| Crystal | Space group | Method | Remark | Result |
|---|---|---|---|---|
| WLi₂Se₄ (2L) | - | ML-r²SCAN+rVV10 | this method failed a lab check | energy per unit area required to separate the layers 0.212 J/m² |
| SrAg₄Au | P-6m2, no. 187 | ML-r2SCAN | - | bulk modulus K 77 GPa |
| a-AsSeS (atomic ratio As:Se:S = 14:58:28) | - | ML-r²SCAN+rVV10 | a learned potential made the glass | mass density 3.67 g/cm^3 |
| Sc₃InTe₆ | R3, no. 146 | ML-G0W0 with spin-orbit coupling | - | estimated energy gap 0.88 eV |
| Er₄RhTe₃ (0 1 0) surface | P2/c, no. 13 | ML-r²SCAN+rVV10 | - | work function φ 3.50 eV |
| Mn2MoF7 | C2 | ML-HSE06 | - | electronic part of the relative permittivity (εel) 2.31 |
| PbHfO3/PbZrO3 on KTaO3(001) | - | an ML model of a dielectric-dependent hybrid + spin-orbit coupling | this method failed a lab check | band offset CBM(PbZrO₃) − CBM(PbHfO₃) 0.17 eV |
| Th₂SnO₅ | P2₁/m, no. 11 | ML-r²SCANh | without LO-TO splitting | highest optical phonon frequency at Γ 650 cm-1 |
| TaVMo₂O₈ | Cm, no. 8 | ML-r²SCAN+rVV10 | - | hole eff. mass 4.6 m₀ |
| Zn0.1875Mg0.8125S/AlAs0.125P0.875 on Al0.75Ga0.25P(001) | - | ML-HSE06 + spin-orbit coupling | this method failed a lab check | band offset CBM(AlAs₀.₁₂₅P₀.₈₇₅) − CBM(Zn₀.₁₈₇₅Mg₀.₈₁₂₅S) -0.45 eV |
| HfAu₄ | I4/m, no. 87 | ML-r2SCAN | without LO-TO splitting | highest optical phonon frequency at Γ 147 cm-1 |
| Ni₉B₆Ir₄Rh₂ | C2/m, no. 12 | ML-r2SCAN | - | plasma energy ħω_p 3.08 eV |
| amorphous MoTaCoB alloy (atomic ratio Mo:Ta:Co:B = 59:10:9:22) | - | ML-r2SCAN | a learned potential made the glass | mass density 10.16 g/cm^3 |
| K in Mo at 750 K | - | ML-r2SCAN | - | grain-boundary segregation free energy ΔG_seg -2.26 eV |
| CdZnS₂ | P3m1, no. 156 | ML-r²SCAN+rVV10 | - | shear modulus 22.3 GPa |
| Ir(111)/SiC(10−10) (4H type) | - | ML-r²SCAN+rVV10 with HSE06 band edges | - | Schottky barrier height for electrons 1.94 eV |
| Be(0001)/Co2Si-type Ni₂Si(101) | - | ML-r²SCAN+rVV10 | this method failed a lab check | reversible work per unit area to separate the interface into two free surfaces 3.47 J/m² |
| Al2Pt9Zn | P4/mmm | ML-r2SCAN | - | plasma energy ħω_p 4.92 eV |
| Au2Ge8Pd | C2/m | ML-r2SCAN | - | plasma energy ħω_p 3.97 eV |
| Mg₁₅PtHf₁₆N₃₂ | P-4m2, no. 115 | ML-r2SCAN | - | hole eff. mass 1.30 m₀ |
| Ga₃Sc₈BO₁₈ (1 0 0) surface | P2₁/m, no. 11 | ML-r2SCAN | - | surface energy σ 1.08 J/m² |
| FrSbO(OH)₄ | P-1, no. 2 | ML-HSE06 | - | estimated energy gap 5.10 eV |
| ZnMo₈O₁₀ | Cc, no. 9 | ML-HSE06 | - | electronic part of the relative permittivity (εel) 10.2 |
| PaRuSi | Cmcm, no. 63 | ML-r2SCAN | - | bulk modulus K 172 GPa |